# Predictions of a model fitted to DFT for real and hypothetical materials (not simulated directly)

We ran ML-r2SCAN+rVV10 with HSE06 band edges on monoclinic Zn3Mo2O9(10-2)/tetragonal Cu2ZnGeSe4(001) and found that its valence band offset of Zn3Mo2O9 with respect to Cu2ZnGeSe4 is -2.6 eV. We ran ML-r2SCAN with HSE06 band edges on hafnium-site aluminum (Al_Hf) in CaBi2HfO6 (R3) (in the growth limit that most favours this defect) (remark: further charges may be stable) and found that its formation energy for E_F in the middle of the band gap is 0.3 eV. When Sr2CaAs2 (P-3m1) is calculated with ML-HSE06+D3, the predicted energy band gap is 1.3 eV. We ran ML-r2SCAN with HSE06's shift on a-Zn19As39Te28Se14 (remark: a learned potential made the glass; this method failed a lab check) and found that its predicted optical band gap (Tauc) is 1.0 eV.